Estimated by a model fitted to DFT

{"compound": "cubic ZrRu (110)/TiO2 (110) (P4_2/mnm) stack", "method": "surrogate r2SCAN+rVV10", "remark": "this method failed a lab check: work of separation", "work of separation W_sep [J m-2]": 2.72}
{"compound": "P-4m2 Ga2AsP(100) [zincblende (110)] on P4/nmm LaCuOS(001)", "method": "surrogate r2SCAN+rVV10", "work of separation W_sep [J m-2]": 1.01}
{"compound": "trigonal La2O3 (0001)/tetragonal AgAlSe2 (101) stack", "method": "surrogate r2SCAN+rVV10", "work of separation W_sep [J m-2]": 1.15}
{"compound": "Pm-3m MgAu(110) on Pnma Ca3SiO(100)", "method": "surrogate r2SCAN+rVV10", "remark": "this method failed a lab check: work of separation", "work of separation W_sep [J m-2]": 1.09}